Within ML-HSE06, B3AsH16C20S2O6 [P1] is found to have a predicted band-gap energy of 3.19 eV.